Learned estimates of DFT results for real and hypothetical materials (not calculations).

[ML-DFT-HSE06] rhombohedral RhSc2CrO6 (10-14) surface (No. 146), from the bulk band edges: electron affinity (EA) = 2.95 eV
[ML-DFT-r2SCAN] tetragonal Ba3Y2O5S (100) surface (No. 123), from the bulk band edges: electron affinity (EA) = -0.03 eV
[ML-DFT-r2SCAN] monoclinic C21H14O2S (110) surface (No. 4), from the bulk band edges: electron affinity (EA) = 3.25 eV
[ML-DFT-HSE06] orthorhombic MoO3 (010) surface (No. 41), from the bulk band edges: electron affinity (EA) = 6.09 eV
[ML-r²SCAN+U] triclinic BiCoO(IrO4) (No. 2), (001) surface, from the bulk band edges: electron affinity (EA) = 4.72 eV
[ML-DFT-HSE06] orthorhombic Cd3Zn2TeSe4 (100) surface (No. 44), from the bulk band edges: electron affinity (EA) = 4.41 eV
[ML-DFT-HSE06] rhombohedral CdGa4As4Se (11-20) surface (No. 160), from the bulk band edges: electron affinity (EA) = 4.24 eV
[ML-DFT-HSE06] triclinic Lu3AuO6 (01-1) surface (No. 2), from the bulk band edges: electron affinity (EA) = 3.71 eV